Surrogate-model predictions

Q: What does ML-hybrid DFT (HSE06) give for the Ga–Ni complex (Ga$_\text{Zr}$–Ni$_\text{i}$) in baddeleyite (zirconia)?
A: The binding energy (positive if they attract) (between neutral defects) is 3.4 eV.

Q: What does surrogate hybrid DFT (HSE06) give for the C–vacancy complex (C$_\text{Y}$–Va$_\text{O}$) in cubic yttrium oxide (remark: shallow levels aren't counted)?
A: The transition level above valence band (-3/-4) is 5.35 eV.

Task: estimate the surrogate hybrid DFT (HSE06) result for the C–Nb complex (C$_\text{N}$–Nb$_\text{Si}$) in beta-silicon nitride (remark: shallow levels aren't counted).
Answer: transition level above valence band (0/-1) 4.28 eV

Q: What does surrogate hybrid DFT (HSE06) give for S on O's site next to interstitial Be in anatase TiO2 (space group I41/amd)?
A: The binding energy (positive if they attract) (between neutral defects) is -0.01 eV.

Task: estimate the ML-DFT (r2SCAN) result for Mn migration by the vacancy mechanism in SiC (space group P63mc) (4H, on Si's site, paired with a vacancy of Si, charge 0).
Answer: migration barrier 4.59 eV

Q: What does ML-hybrid DFT (HSE06) give for N on O's site next to Ni on Ga's site in β-Ga2O3 (space group C2/m) (remark: shallow levels aren't counted)?
A: The transition level above valence band (+4/+3) is 0.66 eV.

Q: What does ML-estimated hybrid DFT (HSE06) give for the Sb–Fe complex (Sb$_\text{Si}$–Fe$_\text{i}$) in diamond cubic silicon (space group Fd$\bar{3}$m)?
A: The binding energy (positive if they attract) (between neutral defects) is 0 eV.

Task: estimate the ML-estimated hybrid DFT (HSE06) result for the Sc–vacancy complex (Sc$_\text{Ga}$–Va$_\text{In}$) in CuAu-I ordered In$_{0.5}$Ga$_{0.5}$As (space group P$\bar{4}$m2) (alloy in an ordered configuration).
Answer: binding energy (positive if they attract) (Sc_Ga(0) + v_In(-2) → Sc_Ga–v_In(-2)) 0.17 eV

Q: What does estimated hybrid DFT (HSE06) give for the Ge–F complex (Ge$_\text{Al}$–F$_\text{i}$) in corundum (alumina)?
A: The binding energy (positive if they attract) (Fermi level at mid-gap) is 0.58 eV.

Task: estimate the ML-estimated hybrid DFT (HSE06) result for Be on In's site next to interstitial O in InGaZnO4 (space group P2/m) (an ordered alloy) (remark: shallow levels aren't counted).
Answer: transition level below conduction band (0/-1) 1.5 eV

Task: estimate the ML-predicted hybrid DFT (HSE06) result for W on Hf's site next to interstitial K in HfO2 (space group Pca21).
Answer: binding energy (positive if they attract) (W_Hf(+2) + K_i(+1) → W_Hf–K_i(+3)) 0.05 eV

Task: estimate the ML-DFT (r2SCAN) result for diffusion of Ca-site Ba via Ca vacancies in fluorite-type calcium fluoride (q=-2).
Answer: migration barrier 2.27 eV

Q: What does ML-estimated hybrid DFT (HSE06) give for Mo on Ga's site next to Zn on Ga's site in zinc-blende GaAs (space group F-43m)?
A: The binding energy (positive if they attract) (Mo_Ga(0) + Zn_Ga(-1) → Mo_Ga–Zn_Ga(-1)) is 0.07 eV.

Task: estimate the ML-estimated DFT (r2SCAN) result for Si migration by the vacancy mechanism in GaSb (space group F-43m) (zinc-blende, on Ga's site, paired with a vacancy of Ga, charge +2).
Answer: migration barrier 1.94 eV

Task: estimate the estimated hybrid DFT (HSE06) result for the B–Ta complex (B$_\text{Ga}$–Ta$_\text{Ga}$) in hexagonal gallium nitride.
Answer: binding energy (positive if they attract) (B_Ga(0) + Ta_Ga(0) → B_Ga–Ta_Ga(0)) 0.34 eV

Task: estimate the ML-predicted hybrid DFT (HSE06) result for the Te–Mn complex (Te$_\text{Ge}$–Mn$_\text{i}$) in diamond-cubic germanium (space group Fd$\bar{3}$m) (remark: shallow levels aren't counted).
Answer: transition level above valence band (+2/+1) 0.43 eV

Task: estimate the estimated DFT (r2SCAN) result for diffusion of Ta-site Y via Ta vacancies in rock-salt tantalum carbide.
Answer: migration barrier 4.83 eV

Task: estimate the surrogate hybrid DFT (HSE06) result for O on Si's site next to Ta on Hf's site in HfSiO4 (space group I41/amd).
Answer: binding energy (positive if they attract) (Fermi level at mid-gap) 0.42 eV

Q: What does surrogate DFT (r2SCAN) give for migration of the N interstitial in rhombohedral lanthanum aluminate (q=+5)?
A: The migration barrier is 2.21 eV.

Task: estimate the surrogate hybrid DFT (HSE06) result for F on O's site next to interstitial Ni in wurtzite ZnO (space group P63mc) (remark: shallow levels aren't counted).
Answer: transition level above valence band (+3/+2) 0.32 eV

Q: What does ML-estimated hybrid DFT (HSE06) give for the Mn–P complex (Mn$_\text{Al}$–P$_\text{Al}$) in w-aluminum nitride?
A: The binding energy (positive if they attract) (Mn_Al(-1) + P_Al(-2) → Mn_Al–P_Al(-3)) is -0.32 eV.

Task: estimate the ML-hybrid DFT (HSE06) result for Ba on Mo's site next to Cl on S's site in 2H-MoS2 (space group P63/mmc).
Answer: binding energy (positive if they attract) (Fermi level at mid-gap) 1.49 eV

Task: estimate the ML-predicted hybrid DFT (HSE06) result for Cl on O's site next to Sn on In's site in bixbyite In2O3 (space group Ia-3).
Answer: binding energy (positive if they attract) (between neutral defects) -0.67 eV

Q: What does ML-estimated hybrid DFT (HSE06) give for the Al–P complex (Al$_\text{Mg}$–P$_\text{O}$) in cubic magnesium oxide (space group Fm$\bar{3}$m) (remark: shallow levels aren't counted)?
A: The transition level above valence band (+4/+2) is 0.78 eV.